Surrogate-model predictions

1. monoclinic HfO2 in #14, complex formed by an interstitial Cu atom and an interstitial vanadium atom: ML-predicted hybrid DFT (HSE06) (remark: shallow levels aren't counted) ε(+1/0) − E_v 4.45 eV
2. ZrO2 in P21/c, migration of interstitial Ga, monoclinic, charge -1: surrogate r2SCAN rate-limiting migration barrier 2.17 eV
3. 4H-SiC in P63mc, Mg_Si substitution next to a nickel atom at an interstitial site: surrogate HSE06 (remark: shallow levels aren't counted) thermodynamic -1/-2 level above the valence band 2.17 eV
4. alpha-Al2O3 in R-3c, one Cr atom in an interstitial position in the first coordination shell of a single C atom replacing Al: estimated HSE06 (remark: shallow levels aren't counted) transition level above valence band (0/-1) 4.99 eV